Y₂K (P3̄m1, no. 164) by ML-r2SCAN meta-GGA => permittivity at 633 nm (ε1) -3.0
RuCoSrP₂ (I4̄m2, no. 119) by ML-r2SCAN meta-GGA => permittivity at 633 nm (ε1) 2.1
GaCo₃Pr₃ (Cmcm, no. 63) by ML-r2SCAN meta-GGA => permittivity at 633 nm (ε1) -2.9
Rh₄MoSc₃ (R3̄m, no. 166) by ML-r2SCAN meta-GGA => permittivity at 633 nm (ε1) -3.2